# Machine-learning estimates

Within ML-r2SCAN+rVV10, CsDyZnSe3 (No. 29) (for T = 300 K) is found to have a kL (no isotope scattering) of 1.22 W/(m·K). Sr3GaNiTe2 (No. 87) was studied in ML-r2SCAN, where its predicted bandgap energy equals 0.00 eV.